Estimates, from a fitted model

Columns: ML-estimated Young's modulus [GPa]; ML-estimated Debye temperature θ_D [K]; ML-estimated volume per atom [Å³]; ML-estimated enthalpy of formation [eV atom⁻¹]; ML-estimated polycrystalline bulk modulus [GPa]
SrCa4Co2N4 = 96, 380, 18.63, -0.8, 73
Ta0.8V0.2C = 505, 610, 10.74, -0.69, 330
Au0.5Pb2.5 = 27.8, 100, 27.9, -0.02, 43.2
Sc0.24Yb1.76Si2O7 (C2/m) = 190, 500, 12.42, -3.5, 152
K1.05Cs5.95In3As6 = 22.0, 140, 37.5, -0.58, 17.8
PrFe2.87Ga9.13 = 146, 340, 16.10, -0.31, 99
Nb8.95Co4.05 = 183, 350, 15.60, -0.13, 204
Gd0.85Nd0.15S3 = 70, 270, 21.3, -1.5, 57
B0.95Cr3Al0.05 = 397, 720, 10.18, -0.27, 238
Zr0.3Ti5.7V4Hf7N3 (Fm-3m) = 194, 300, 16.19, -0.71, 148
Ho3.5Ge0.5N0.95 = 137, 290, 22.2, -1.0, 85
As3P = 60, 240, 21.5, -0.01, 34.0
Eu2ZnGe2O7 = 101, 350, 14.83, -2.5, 93
Ti0.16Ta0.84C = 529, 630, 10.85, -0.79, 332
Al4Co3 = 236, 590, 13.01, -0.48, 155
SnSc5 = 93, 320, 23.8, -0.43, 64
SiCoPt = 217, 340, 12.62, -0.55, 232
Ti0.95Nb0.05C = 462, 910, 10.61, -1.0, 245
Lu0.4Sc0.6IrSn = 155, 260, 19.25, -0.9, 147
SrCu2(PO4)2 = 85, 410, 12.49, -2.3, 64
VH14N2Cl2 = 23.8, 340, 9.85, -0.32, 15.1
Al3O2 = 199, 700, 11.63, -2.2, 130
Rh0.75Ir0.25 = 419, 470, 13.82, -0.01, 289
Sc6Ni5.6C1.4Al16 (Fm-3m) = 187, 510, 15.31, -0.62, 117
Ti0.07V0.93C = 446, 920, 9.40, -0.55, 274
TiN2 = 472, 900, 8.62, -1.1, 306
LaHo2TaO7 = 203, 420, 13.74, -3.7, 146
Dy3Nb0.8Ta0.2O7 = 199, 430, 13.27, -3.6, 142
FePt0.68Ni0.32 = 216, 330, 13.12, -0.19, 204
GdSn1.46Ge0.54 = 87, 230, 24.7, -0.69, 64
Ba5Ga6O14 = 89, 320, 16.16, -2.7, 81
Ir0.29Pd0.71 = 227, 330, 14.48, 0.09, 232